Within ML-r2SCAN+rVV10 with HSE06 band edges, P63/mmc NiSb(10-11) on Pcca BiGaO3(100) (remark: this method failed a lab check) is found to have a barrier height Φ$_{Bn}$ of 0.65 eV. CrSrBaSe$_{3}$ (space group P2$_{1}$/m) was studied in ML-r2SCAN+rVV10, where its hole effective mass equals 2.69 m_e. Within ML-G0W0 with spin-orbit coupling, SnSrS$_{3}$ (space group P2$_{1}$/c) is found to have a predicted energy gap of 3.33 eV. A (201) slab of Ca$_{9}$Al$_{2}$Ge$_{9}$Pt$_{3}$ (space group C2/m) was studied in ML-r²SCAN, where its E$_{surf}$ equals 0.88 J m⁻². A (100) slab of tungsten trioxide (WO$_{3}$) (space group Pnma) (from the bulk band edges) was studied in ML-r2SCAN+rVV10, where its VBM depth below vacuum equals 8.78 eV. BiTeSe (space group C2/m) was studied in ML-HSE06, where its predicted energy gap equals 0.48 eV. Within ML-r²SCAN, zinc silicon phosphide (ZnSiP$_{2}$) (space group Pna2$_{1}$) is found to have a hole effective mass of 0.52 m_e. The V$_\text{Ta}$ defect in Ta$_{2}$O$_{9}$Te$_{2}$ (space group P2$_{1}$/c) (Δμ at the growth limit of lowest defect ΔH$_{f}$) was studied in ML-r2SCAN+rVV10 with HSE06 band edges (remark: further charges may be stable), where its midgap formation energy equals 4.80 eV. Within ML-r²SCAN, ErInSi4W (space group P63mc) is found to have a shear modulus of 77 GPa. La2InSb (space group Cmcm) was studied in ML-r²SCAN, where its shear modulus equals 27.1 GPa. The (121) surface of ZrVSe3 (space group Pnma) was studied in ML-RPBE, where its RPBE adsorption energy of CO equals -0.79 eV. Within ML-r²SCAN, non-crystalline Zn$_{0.53}$Ga$_{0.38}$W$_{0.09}$O$_{x}$ (remark: a learned potential made the glass) is found to have a total dielectric constant (electronic + ionic) of 12.8.